Surrogate-model predictions

| Crystal | Functional | Remark | Result |
|---|---|---|---|
| BeO(11−20)–Li(110) interface | surrogate r2SCAN+rVV10 | this method failed a lab check: a work of adhesion's change between two substrates | interfacial cleavage energy 0.76 J/m² |
| NiGe(101)/DyCl3(010) interface | surrogate r2SCAN+rVV10 | this method failed a lab check: work of separation | work of separation (WoS) 0.59 J/m² |
| LaGa2(0001)/Ni3B(010) interface | surrogate r2SCAN+rVV10 | - | work of separation (WoS) 3.82 J/m² |
| AlB2-type YSi2(11-20)/Ge4As2Te7(0001) interface | surrogate r2SCAN+rVV10 | this method failed a lab check: work of separation | work of separation (WoS) 0.6 J/m² |
| RuO2(110)/CuGaSe2(101) interface | surrogate r2SCAN+rVV10 | this method failed a lab check: work of separation | work of separation (WoS) 1.23 J/m² |
| CuBr(110)/MgGeP2(101) interface | surrogate r2SCAN+rVV10 | - | work of separation (WoS) 0.82 J/m² |
| TaGe2(10-10)/RuSi(110) interface | surrogate r2SCAN+rVV10 | this method failed a lab check: work of separation | work of separation (WoS) 3.47 J/m² |
| NbIr3(100)/MoP2(111) interface | surrogate r2SCAN+rVV10 | - | work of separation (WoS) 4.29 J/m² |
| Ru2Si(100)/SbI3(01-12) interface | surrogate r2SCAN+rVV10 | this method failed a lab check: work of separation | work of separation (WoS) 2.53 J/m² |
| YGe(111)/Co2MnGe(100) interface | surrogate r2SCAN+rVV10 | - | work of separation (WoS) 3.29 J/m² |
| Pd5B2(201)/Ru4Si3(010) interface | surrogate r2SCAN+rVV10 | - | work of separation (WoS) 3.56 J/m² |
| SnSe2(0001)/tetragonal HfO2(001) interface | surrogate r2SCAN+rVV10 | - | work of separation (WoS) 0.27 J/m² |
| BiO2(100)/ZrS3(001) interface | surrogate r2SCAN+rVV10 | - | work of separation (WoS) 0.21 J/m² |
| PdSb2(110)/δ-NbN(100) interface | surrogate r2SCAN+rVV10 | - | work of separation (WoS) 1.53 J/m² |
| TaAs(001)/Nb2C(100) interface | surrogate r2SCAN+rVV10 | - | work of separation (WoS) 3.6 J/m² |
| Pt(111)/CaAg(001) interface | surrogate r2SCAN+rVV10 | - | work of separation (WoS) 3.26 J/m² |
| P-31c Ti3O(10-11) on Pm-3m CoGa(110) | surrogate r2SCAN+rVV10 | - | work of separation (WoS) 3.64 J/m² |
| Sr4P2O(101)/Cu2CdSnTe4(001) interface | surrogate r2SCAN+rVV10 | - | work of separation (WoS) 0.95 J/m² |
| NiSi2(111)/hexagonal MoS2(0001) interface | surrogate r2SCAN+rVV10 | this method failed a lab check: work of separation | work of separation (WoS) 0.36 J/m² |
| RuAl(100)/Pt5Se4(001) interface | surrogate r2SCAN+rVV10 | - | work of separation (WoS) 2.83 J/m² |
| P6/mmm LaCu2(0001) on P6222 NbGe2(0001) | surrogate r2SCAN+rVV10 | - | work of separation (WoS) 2.95 J/m² |
| Nb3Se4(11-20)/LiOH(001) interface | surrogate r2SCAN+rVV10 | this method failed a lab check: work of separation | work of separation (WoS) 0.19 J/m² |
| P63/mmc Mo2GaC(10-10) on P-6m2 MoP(10-10) | surrogate r2SCAN+rVV10 | - | work of separation (WoS) 2.39 J/m² |
| Ta(111)/Mo2C(010) interface | surrogate r2SCAN+rVV10 | - | work of separation (WoS) 5.7 J/m² |